# Properties predicted by machine learning for materials that may not exist

When Ca2V20Zn3Ir6C9 (P4/m) is calculated with ML-PBEsol, the K0 is 210 GPa.